{"compound": "InCr7N8", "space_group": "P2/m", "system": "neutral N vacancy, N-rich", "method": "ML-DFT-r2SCAN", "E_form [eV]": 1.3}